Compound, Method, Remark, Schottky barrier height for electrons [eV]
TaN (100) contact to single-layer Bi2Se3, ML-r²SCAN+rVV10 with HSE06 band edges, this method failed a lab check, -0.8